Estimates, from a fitted model

# ML-estimated out-of-plane lattice constant [Å]; ML-estimated formation enthalpy [eV/atom]; ML-estimated thermal conductivity [W m⁻¹ K⁻¹]; ML-estimated bulk modulus B [GPa]
KCu2Co2F9 (R-3m): 12.3, -2.2, 2.05, 54
La5Zn2C (I4/mcm): 10.1, -0.32, 1.27, 42
Sc(H2Fe)4 (I4/mmm): 5.7, -0.16, 11.6, 110
Zn4SnC3 (P63/mmc): 13.3, 0.24, 16.1, 100
LaAl(BO3)2 (R-3): 11.9, -3.3, 5.4, 150
Hg3Al2O6 (R-3c): 15.6, -1.8, 3.29, 110
KAu4O6 (P-6m2): 7.3, -0.37, 4.63, 76
KGa2AgO4 (P-6m2): 8.3, -1.8, 2.84, 100
RbSn1.7Pb0.3Br5 (I4/mcm): 15.9, -1.2, 0.344, 14
Pr0.9Dy2.1TiSb5 (P63/mcm): 6.4, -1.0, 8.2, 73
GeV2O7 (P63): 6.9, -2.2, 4.18, 48
InSiAs (P4/nmm): 11.0, -0.19, 9.7, 63
CeAlBi (P6/mmm): 7.6, -0.71, 3.60, 57
Gd2Zn3Cu9As7 (P-6): 4.30, -0.43, 5.5, 90
Sm10Bi3Ru (P63/mmc): 8.4, -0.61, 0.87, 52
LiNb0.51Sb0.49O3 (R3c): 15.6, -2.4, 4.21, 120
O9RbRe3 (P-3): 5.1, -1.7, 11.7, 140
AsRu2Al2 (I4/mmm): 7.6, -0.59, 14.6, 160
ZnMnIn4Se8 (P-4): 11.8, -0.71, 1.73, 39
Cu2Tl5I4Cl5 (I4/mcm): 12.2, -0.78, 0.316, 20
Au1.7Mn0.3Si (P-62m): 6.3, -0.11, 11.9, 130
Sr2CaBa2(BiO4)2 (I4/mmm): 13.4, -2.5, 0.95, 69
Co2.6Fe0.4Sn2S2 (R-3m): 14.4, -0.38, 2.12, 110
Co2As0.95P0.05 (P-62m): 3.49, -0.21, 2.47, 170
LiCdSb (P63mc): 6.2, -0.43, 2.43, 41